Estimated by a model fitted to DFT

estimated HSE06 predicts that Ag on Si's site next to Al on Si's site in silicon (remark: shallow levels aren't counted) has a position of the +1/0 level above the VBM of 0.11 eV.
ML-HSE06 gives W on Al's site next to interstitial F in rhombohedral LaAlO3 in R-3c (remark: shallow levels aren't counted) a transition level above valence band (+2/+1) of 2.99 eV.